Machine-learning estimates for possibly hypothetical materials (not first-principles results)

Formula, Symmetry, Case, Functional, Remark, Result
Sr3TeO6, "R-3, rhombohedral", T = 300 K, ML-r2SCAN, -, phonon thermal conductivity κph in grains of size 100 nm 3.4 W/mK
Pd4ZrSr2Sb3, "P-4m2, tetragonal", -, ML-r2SCAN, -, A^U 0.3
C5Se4, "P2_1/c, monoclinic", -, ML-r2SCAN+rVV10 shifted to the HSE06 gap, -, optical absorption edge at 1 μm⁻¹ (direct transitions only) 2.4 eV
Cu2ZnGeTe2Se2, C2, at 300 K, ML-r2SCAN, -, phonon thermal conductivity κph in grains of size 100 nm 3.1 W/mK
Au8Cr4Zr, "I4/mmm, tetragonal", -, ML-r2SCAN, -, d ln M/d ln V 0.5
Hf4Al7GaPd2Rh, F-43m, -, ML-r2SCAN, -, interconnect figure of merit ρλ 30 ×10⁻¹⁶ Ω m²
TlKO2, "Pbca, orthorhombic", -, ML-r2SCAN+SOC, -, conduction-band spin splitting 0 meV
Ba2ZrTeO6, Fm-3m, -, ML-r2SCAN, -, energy separation between the two highest valence bands 2.13 eV
Pd2OF2, "P4_2/nmc, tetragonal", -, ML-r2SCAN, -, birefringence magnitude 0.13
Ho2Sb4S3O18, "P2_1/m, monoclinic", -, ML-r2SCAN, 4f levels left out, ∂Eg/∂p -8 meV/GPa
Ni2AgTi3P6O24, "P1, triclinic", -, ML-r2SCAN+U, -, mdh* 7 m_e
CrGeTe3(0001)/cubic LaAlO3(110), -, -, ML-r2SCAN+rVV10, -, shortest film–substrate distance 3.2 Å
SrHf5Ta6Ru6, P4/mmm, -, ML-r2SCAN, -, Fermi-level density of states 0.45 per eV per atom
FePF4, Pmn21, -, ML-r2SCAN+U, -, electron DOS mass mde 13 m_e
AlNaCs2F6, "R-3m, rhombohedral", -, ML-r2SCAN, -, ω_max 636 cm-1
Zn5SeO4, P3m1, -, ML-r2SCAN, -, maximum longitudinal piezoelectric voltage coefficient g33* 85 mV m/N
TlC6OF5, P-1, -, ML-r2SCAN+SOC, -, band gap Eg including spin-orbit coupling (r2SCAN) 2.9 eV
In2NbAu3N2, "P3m1, trigonal", -, ML-r2SCAN, -, Debye temperature TD 235 K
CrBa2O4, "Pnma, orthorhombic", -, ML-r2SCAN+U, -, max. atomic moment 1.5 μB
Zn7P4Pd4Pt2, I-4m2, -, ML-r2SCAN, -, elastic constant C44 41 GPa
Ca3RaBaO5, "Pm, monoclinic", -, ML-r2SCAN, -, mean atomic volume 17 Å3/atom
ordered Ba0.5Ca0.5Ga2, "Immm, orthorhombic", -, ML-r2SCAN, -, RMS Fermi velocity 4.7 ×10⁵ m/s
MoTaC, "C2/m, monoclinic", -, ML-PBEsol, -, Fermi-level density of states 0.37 per eV per atom
Li(110)/Mo2B(101), -, -, ML-r2SCAN+rVV10, this method failed a lab check, Young–Dupré contact angle 0 deg